I4/m Ga2Te5(100) covered by Pnnm Ti2Se(010) by ML-r²SCAN+rVV10 with HSE06 band edges (remark: this method failed a lab check) → electron barrier 0.75 eV